# ML estimates for materials that may not exist

compound & symmetry & method & absorptive part of the interband relative permittivity at 0.5 eV \\
\hline
monoclinic Cr₃Ga₄Al & C2/m & ML-DFT (r2SCAN) & 41.9 \\
tetragonal Co₂IrSb & I4̄m2 & ML-DFT (r2SCAN) & 33.6 \\
rhombohedral Y₂Zr₂Re₃Sn₄Pt & R3m & ML-DFT (r2SCAN) & 24.8 \\
Nb2Al3V20P5C10 & Pmmm & ML-DFT (r2SCAN) & 73 \\
Ca3MgN & Pm-3m & ML-DFT (r2SCAN) & 20.2 \\
CaYNi2Si4 & Amm2 & ML-DFT (r2SCAN) & 42.1 \\
Sr2PdPt3Bi4 & P-4m2 & ML-r2SCAN+rVV10 & 65 \\
hexagonal Zr₂Ta₇Ti₇InCo₁₄ & P6₃/mmc & ML-DFT (r2SCAN) & 84 \\
monoclinic Au₃Sn₄ & C2/m & ML-r2SCAN+rVV10 & 95 \\
tetragonal La₂RePdAs₂O₂ & P4̄m2 & ML-DFT (r2SCAN) & 8.9 \\
trigonal BaIn₆Sn₂ & P3̄m1 & ML-DFT (r2SCAN) & 137 \\
orthorhombic Ca₆GaAl₂ & Immm & ML-DFT (r2SCAN) & 52 \\
SrNi2In3 & Cmcm & ML-DFT (r2SCAN) & 65 \\
Ti4RhPd & P4/mmm & ML-DFT (r2SCAN) & 54 \\
Zr3Ir2Mn3 & P-62m & ML-DFT (r2SCAN) & 79 \\
tetragonal VMnZn₂ & P4mm & ML-DFT (r2SCAN) & 33.6 \\
tetragonal Au₁₄GeSb & P4₂/m & ML-DFT (r2SCAN) & 122 \\
Ga3Al & Imm2 & ML-DFT (r2SCAN) & 181 \\
tetragonal Sr₅Pd₂Au & I4/mcm & ML-DFT (r2SCAN) & 57 \\
trigonal BaSrNa₂In₂ & P3̄m1 & ML-DFT (r2SCAN) & 41.4 \\
tetragonal Ir₂VGa & I4/mmm & ML-DFT (r2SCAN) & 31.7 \\
orthorhombic TbPO & Imm2 & ML-DFT (r2SCAN) & 1.82 \\
Ba3Y4ZnNiPt & R-3m & ML-DFT (r2SCAN) & 54 \\
hexagonal AgSiS₂ & P6₃/mmc & ML-DFT (r2SCAN) & 2.21 \\